{"compound": "AsNi₂O₇P", "space_group": "Cm", "method": "ML-r²SCAN", "maximum longitudinal piezoelectric voltage coefficient g_33* [mV m/N]": 61}